Machine-learning estimates, not calculations

[ML-r2SCAN+rVV10] ErSb (100)/PtS (101) (remark: this method failed a lab check: work of separation): separation work = 1.37 J/m²
[ML-r2SCAN+rVV10] CuAl2 (101)/CuSe2 (010): separation work = 1.53 J/m²